Estimates for ideal, clean interfaces

With estimated r2SCAN+rVV10, we obtain for C2/m AlNbO4(20-1) on a Fm-3m MgSe(100) substrate an ideal work of separation of 0.75 J m⁻².
With estimated r2SCAN+rVV10, we obtain for P6/mmm NbAu2(11-20) on R-3m RbDyO2(10-11) (remark: this method failed a lab check: work of separation) an ideal work of separation of 1.21 J m⁻².
Calculations on Fm-3m Pb(100) on a Fm-3m Na2Te(111) substrate with estimated r2SCAN+rVV10 (remark: this method failed a lab check: work of separation) yield an ideal work of separation of 0.32 J m⁻².
Calculations on P-62m SrAs(10-10) on an I-42d CuGaTe2(110) substrate with estimated r2SCAN+rVV10 yield an ideal work of separation of 0.97 J m⁻².